Surrogate-model predictions

{"compound": "Co2MnGa(100)/V5Si3(100) junction", "method": "ML-predicted r2SCAN+rVV10", "W_sep [J/m^2]": 4.93}
{"compound": "Cd(0001)/YbIn(111) junction", "method": "ML-predicted r2SCAN+rVV10", "W_sep [J/m^2]": 1.51}
{"compound": "hexagonal C(0001)/V6C5(0001) junction", "method": "ML-predicted r2SCAN+rVV10", "W_sep [J/m^2]": 0.38}
{"compound": "P63/mmc Zr2InN(0001) on Pm-3m TbMg(100)", "method": "ML-predicted r2SCAN+rVV10", "W_sep [J/m^2]": 2.77}
{"compound": "Fm-3m Co2FeAl(111) on I41/amd YSi2(001)", "method": "ML-predicted r2SCAN+rVV10", "W_sep [J/m^2]": 4.16}
{"compound": "AgScSe2(10-10)/HfO2(001) (Pbca) junction", "method": "ML-predicted r2SCAN+rVV10", "W_sep [J/m^2]": 1.2}
{"compound": "YB2(11-20)/HfGe2(010) junction", "method": "ML-predicted r2SCAN+rVV10", "W_sep [J/m^2]": 3.02}
{"compound": "Ag(111) on LaB6(111) (calcium hexaboride structure)", "method": "ML-predicted r2SCAN+rVV10", "remark": "this method has passed no lab check, and failed one on pairs that react", "W_sep [J/m^2]": 1.32}
{"compound": "Pm-3m LaCd(110) on Fm-3m K2Se(111)", "method": "ML-predicted r2SCAN+rVV10", "remark": "this method failed a lab check: work of separation", "W_sep [J/m^2]": 0.41}
{"compound": "Pm-3m HoHg(100) on P63/mmc SrCuAs(10-10)", "method": "ML-predicted r2SCAN+rVV10", "remark": "this method failed a lab check: work of separation", "W_sep [J/m^2]": 1.87}
{"compound": "Im-3m Mo(100) on Pm-3m Ti3InN(100)", "method": "ML-predicted r2SCAN+rVV10", "W_sep [J/m^2]": 4.55}
{"compound": "Fm-3m Fe3Al(100) on R-3m Y2C(10-14)", "method": "ML-predicted r2SCAN+rVV10", "W_sep [J/m^2]": 2.64}
{"compound": "Ti3AlC(111)/La2GeI2(0001) junction", "method": "ML-predicted r2SCAN+rVV10", "remark": "this method failed a lab check: work of separation", "W_sep [J/m^2]": 0.67}
{"compound": "LaRu2(100)/TmMg(110) junction", "method": "ML-predicted r2SCAN+rVV10", "W_sep [J/m^2]": 3.1}
{"compound": "ZrB2(10-11)/WP2(010) junction", "method": "ML-predicted r2SCAN+rVV10", "W_sep [J/m^2]": 2.11}
{"compound": "CaI2(0001)/CuPN2(110) junction", "method": "ML-predicted r2SCAN+rVV10", "W_sep [J/m^2]": 0.33}
{"compound": "cubic GeTe(110)/SrN6(011) junction", "method": "ML-predicted r2SCAN+rVV10", "W_sep [J/m^2]": 0.38}
{"compound": "cubic CsPbBr3(100)/CsPbCl3(110) junction", "method": "ML-predicted r2SCAN+rVV10", "W_sep [J/m^2]": 0.3}
{"compound": "P2/c ScTaO4(11-1) on P2/c LuTaO4(11-1)", "method": "ML-predicted r2SCAN+rVV10", "W_sep [J/m^2]": 2.35}
{"compound": "Nb2O5(100)/NaH(100) junction", "method": "ML-predicted r2SCAN+rVV10", "W_sep [J/m^2]": 0.63}
{"compound": "YGa2(0001)/ZrW2(111) junction", "method": "ML-predicted r2SCAN+rVV10", "W_sep [J/m^2]": 4.04}
{"compound": "P21/m HfSe3(001) on Fm-3m BaF2(111)", "method": "ML-predicted r2SCAN+rVV10", "W_sep [J/m^2]": 0.28}
{"compound": "MgB2(0001)/FeAs2(001) junction", "method": "ML-predicted r2SCAN+rVV10", "remark": "this method failed a lab check: work of separation", "W_sep [J/m^2]": 3.27}
{"compound": "Pd13Te3(100)/YPtSb(100) junction", "method": "ML-predicted r2SCAN+rVV10", "remark": "this method failed a lab check: work of separation", "W_sep [J/m^2]": 2.47}
{"compound": "ZrB2(0001)/Sb(0001) junction", "method": "ML-predicted r2SCAN+rVV10", "W_sep [J/m^2]": 2}
{"compound": "Pm-3m LaPd3(100) on P63/mmc Er(10-10)", "method": "ML-predicted r2SCAN+rVV10", "W_sep [J/m^2]": 3.85}
{"compound": "Ru(0001)/YPtSb(110) junction", "method": "ML-predicted r2SCAN+rVV10", "remark": "this method failed a lab check: work of separation", "W_sep [J/m^2]": 3.03}
{"compound": "LaB6(111)/NaNO3(0001) junction", "method": "ML-predicted r2SCAN+rVV10", "remark": "this method failed a lab check: work of separation", "W_sep [J/m^2]": 0.49}
{"compound": "hexagonal Co(0001)/ε-GaSe(0001) junction", "method": "ML-predicted r2SCAN+rVV10", "remark": "this method failed a lab check: work of separation", "W_sep [J/m^2]": 0.69}
{"compound": "I4/mmm Y2BiO2(101) on P21/m TaSe3(001)", "method": "ML-predicted r2SCAN+rVV10", "W_sep [J/m^2]": 0.97}
{"compound": "BaSrTi2O6(100) [perovskite (110)]/SiS2(010) junction", "method": "ML-predicted r2SCAN+rVV10", "W_sep [J/m^2]": 0.31}
{"compound": "BeSe(100)/Ge(100) junction", "method": "ML-predicted r2SCAN+rVV10", "W_sep [J/m^2]": 0.76}